Properties predicted by machine learning for materials that may not exist:

crystal & space group & theory & remark & result \\
\hline
amorphous Ti49Zr34Hf9Y8 oxide & - & ML-r2SCAN+rVV10 & a learned potential made the glass & average cation coordination 6.2 \\
BaRu2B2 & I4/mmm & ML-r²SCAN & - & average interband contribution to Im(ε) in the 800–2500 nm range 13 \\
LaY2HfZrCu4 & C2/m & ML-r²SCAN & - & product of bulk resistivity and mean free path (ρ0λ) along the optimal axis 16 ×10⁻¹⁶ Ω m² \\
Cs2Fr2ZnSe2 & Pccm & ML-r2SCAN+rVV10 & - & predicted band gap with SOC 0.9 eV \\
Sr6Si9PdPt2 & Pbcm & ML-r²SCAN & - & speed of sound (transverse waves) 2.9 km/s \\
Ni4YCuW2O12 & P4/mmm & ML-r²SCAN & - & n-type DOS effective mass 3 m_0 \\
AlGaSbAs & P-4m2 & ML-r²SCAN & - & non-SOC r2SCAN band gap 0.7 eV \\
Cu2SnTe3 & Imm2 & ML-r2SCAN+rVV10 & - & reflectivity (450 nm) 35 % \\
Sr6Co2Cu3WN9 & I4/mmm & ML-r²SCAN & - & interband ε2 at 1.5 eV 4.5 \\
amorphous Al47Hf24La22Nb7 oxide & - & ML-r2SCAN+rVV10 & a learned potential made the glass & average cation coordination 5.6 \\
MgAg7Sn4 & P-3m1 & ML-r²SCAN & - & stiffness matrix element C33 112 GPa \\
TlNiNpS3 & P21/m & ML-r²SCAN & - & stiffness matrix element C44 17 GPa \\